These calculated values have been blurred a little, so none is exact.

In the case of a fluorine–boron defect pair (F_O–B_Be) in wurtzite beryllium monoxide (P6₃mc, no. 186) (remark: B_Be–F_O can rearrange into a lower defect), the binding energy Eb (B_Be⁻¹ + F_O⁻¹ → (B_Be-F_O)⁻², positive if bound) from approximate PBE0 is 2.26 eV.
The approximate HSE06 result for the binding energy Eb (EF = Ev + Eg/2, positive if bound) of B on Si's site next to a vacancy of O in alpha-quartz SiO2 (P3221) is 1.9 eV.
The approximate r²SCAN number for the binding energy Eb (Al_Si⁻¹ + Au_Si⁰ → (Al_Si-Au_Si)⁻¹, positive if bound) of a gold–aluminum defect pair (Au_Si–Al_Si) in elemental silicon-I is 0.6 eV.
The approximate PBE0 result for the binding energy Eb (F_O⁻¹ + V_O⁻¹ → (F_O-V_O)⁻², positive if bound) of F on O's site next to a vacancy of O in Si2N2O (Cmc21) is -0.33 eV.
The short answer is that the approximate HSE06 binding energy Eb (Al_Ga⁰ + V_In⁻² → (Al_Ga-V_In)⁻², positive if bound) for a vacancy–aluminum defect pair (V_In–Al_Ga) in monoclinic indium gallium zinc oxide (InGaZnO₄) (P2/m, no. 10, ordered mixed crystal) (remark: Al_Ga–v_In(-2) can rearrange into a lower defect; Al_Ga–v_In can rearrange into a lower defect) is 0.2 eV.
For a carbon–carbon defect pair (C_O–C_Al) in α-aluminium oxide (remark: C_Al–C_O(+5) may not be converged; the host may rearrange around C_Al–C_O(+5); C_O(+4) may not be converged; a level of C_Al–C_O may be missing), the approximate HSE06 binding energy Eb (C_Al⁺¹ + C_O⁺⁴ → (C_Al-C_O)⁺⁵, positive if bound) is about 2.33 eV.
For reference, the approximate PBE0 binding energy Eb (V_O⁰ + V_O⁺² → (V_O-V_O)⁺², positive if bound) for a vacancy–vacancy defect pair (V_O–V_O) in monoclinic indium gallium zinc oxide (InGaZnO₄) (P2/m, no. 10, ordered mixed crystal) is about 0.8 eV.
Question: For a nitrogen–magnesium defect pair (N_B–Mg_B) in h-boron nitride (remark: Mg_B–N_B(-2) has rearranged away from the named sites; some electrons of Mg_B–N_B(-2) may be the host's own; the host may rearrange around Mg_B–N_B(-2); the host may rearrange around N_B(-1)), what is the binding energy Eb (Mg_B⁻¹ + N_B⁻¹ → (Mg_B-N_B)⁻², positive if bound) in approximate PBE0? Answer: about 0.4 eV.
As for a germanium–carbon defect pair (Ge_In–C_O) in bixbyite indium sesquioxide, the binding energy Eb (C_O⁺² + Ge_In⁺¹ → (C_O-Ge_In)⁺³, positive if bound) with approximate HSE06 comes out at about 0.86 eV.
For a vacancy–fluorine defect pair (V_Sn–F_O) in rutile tin(IV) oxide (remark: F_O–v_Sn(+2) can rearrange into a lower defect; the host may rearrange around F_O–v_Sn(+2); a lower state of F_O–v_Sn(+2) may be missing; F_O–v_Sn can rearrange into a lower defect; v_Sn(0) can rearrange into a lower defect; the host may rearrange around v_Sn(0); v_Sn can rearrange into a lower defect), the approximate HSE06 binding energy Eb (p-type limit, EF = Ev, positive if bound) is 2.47 eV.
Approximate r²SCAN predicts the binding energy Eb (Al_Zn⁺¹ + S_O⁰ → (Al_Zn-S_O)⁺¹, positive if bound) for Al on Zn's site next to S on O's site in wurtzite ZnO (P63mc) to be about -0.11 eV.
Based on approximate HSE06, the binding energy Eb (C_O⁻² + Ti_Hf⁻¹ → (C_O-Ti_Hf)⁻³, positive if bound) for a titanium–carbon defect pair (Ti_Hf–C_O) in orthorhombic hafnium dioxide (HfO₂) (Pca2₁, no. 29) is estimated at about -0.68 eV.
The approximate r²SCAN value of the binding energy Eb (Ca_Ga⁰ + S_N⁺¹ → (Ca_Ga-S_N)⁺¹, positive if bound) for Ca on Ga's site next to S on N's site in wurtzite GaN (P63mc) is 0.16 eV.
We report the approximate HSE06 binding energy Eb (p-type limit, EF = Ev, positive if bound) for a fluorine–carbon defect pair (Fᵢ–C_Si) in 4H-carborundum (remark: the host may rearrange around C_Si–F_i(+1); C_Si–F_i can rearrange into a lower defect) as about 1.55 eV.
For reference, the approximate HSE06 binding energy Eb (Ti_Si⁻¹ + Hᵢ⁻¹ → (Ti_Si-Hᵢ)⁻², positive if bound) for a hydrogen–titanium defect pair (Hᵢ–Ti_Si) in β-trisilicon tetranitride (P6₃/m, no. 176) is -0.33 eV.
According to approximate HSE06, the binding energy Eb (p-type limit, EF = Ev, positive if bound) for a tin–hafnium defect pair (Sn_Si–Hf_Si) in quartz (silicon(IV) oxide) (P3₂21, no. 154) equals -0.12 eV.
This section concerns a boron–boron defect pair (B_Ga–B_Ga) in hexagonal gallium mononitride, whose binding energy Eb (EF = Ev + Eg/2, positive if bound) in approximate HSE06 is about -0.40 eV.
